Rough figures, taken from calculations and perturbed at random

Calculations on C on Al's site next to Mg on Al's site in alpha-Al2O3 with approximate HSE06 yield a ε(+2/+1) referenced to the valence band edge of 0.26 eV.
With approximate HSE06, we obtain for O on P's site next to Zn on Ga's site in cubic GaP an energy released by the reaction O_P(+1) + Zn_Ga(-1) → O_P–Zn_Ga(0) of 1.06 eV.
Calculations on a single H interstitial directly beside substitutional Zn on the Ga site in crystalline InGaZnO4, with Ga and Zn ordered in rows with approximate HSE06 yield a binding energy for E_F pinned at mid-gap of 0.23 eV.
Calculations on the Ca_La-V_Al complex in rhombohedral LaAlO3 [R-3c] with approximate HSE06 (remark: the host may rearrange around Ca_La–v_Al(+1); a lower state of Ca_La–v_Al(+1) may be missing; the host may rearrange around v_Al(+2); a lower state of v_Al(+2) may be missing) yield a binding energy for Ca_La(-1) + v_Al(+2) → Ca_La–v_Al(+1) of 1.69 eV.
Calculations on the Si_Hf substitutional defect paired with one Y atom in place of a host Hf atom at nearest-neighbour distance in polar orthorhombic HfO2 [Pca21] with approximate HSE06 (remark: the host may rearrange around Si_Hf–Y_Hf(+2); the host may rearrange around Y_Hf(+1)) yield a binding energy evaluated at the host's own trapped hole's level of 0.76 eV.
With approximate HSE06, we obtain for the Sc_Hf-V_O complex in Hf0.5Zr0.5O2 in hafnia's polar orthorhombic form, with Hf and Zr in alternate (001) planes an energy of the +2/+1 transition above the valence band top of 0.56 eV.
Calculations on a complex of a F_O substitution and the La vacancy in hexagonal La2O3 [P-3m1] with approximate HSE06 (remark: F_O–v_La can rearrange into a lower defect) yield a binding energy (positive if they attract) (Fermi level at the conduction band's bottom) of 0.26 eV.
Calculations on a nearest-neighbor pair of a Ga vacancy and Al in place of one Ga atom in monoclinic Ga2O3 with approximate HSE06 (remark: the host may rearrange around Al_Ga–v_Ga(-2); Al_Ga–v_Ga can rearrange into a lower defect) yield a -2/-3 charge-state transition energy above the VBM of 2.56 eV.